Estimates, from a fitted model

Columns: ML-estimated band gap [eV]; ML-estimated volume per atom V₀ [Å³]
Er2O2(SO4) = 6.9 11.85
BaAg2Si0.03Ge0.97Se4 = 1.5 26.5
Hg3As0.4P0.6S4Cl = 2.5 23.9
Ta0.59Hf0.5N0.41O1.5 (P21/c) = 1.4 11.43
Cu1.932Ag0.168Zn1.02Ge0.77Si0.2Se4 = 1.5 21.8
TlSbAs1.94P0.06O6 = 3.1 17.17
Cs4CuSb2Cl11.28F0.72 = 1.3 30.9
Al0.9In0.1GeTe3 = 1.1 30.1